Compound  Symmetry  Theory  Remark  Estimated band gap [eV]
AcSr₂KS₄  P2/m  ML-HSE06  -  3.3
AlNaCO₄  Pnma  ML-HSE06  -  7.1
NpCa₂Rb₃Te₆  C2/m  ML-HSE06  -  0.7
IrYRb₃Br₉  P6̄m2  ML-HSE06  -  3.3
Rb2YBiTe4  P2/m  ML-HSE06  -  2.1
Sr₇GeCo₃Fe₅O₂₄  Cm  ML-HSE06  -  0.0
Al₁₂Ba₇NaKO₂₄Te  Pm  ML-HSE06  -  1.7
Cs3Cd2ZnF9  P-3m1  ML-HSE06  -  5.6
GaInAg₂S₄  I4̄  ML-HSE06  -  1.8
W₂SnZrN₆  C2/c  ML-HSE06+D3  -  1.9
C₆H₂Br₂ClF  P2₁/c  ML-G0W0 with spin-orbit coupling  -  5.5
NaErSe2  R-3m  ML-HSE06  4f levels left out  2.7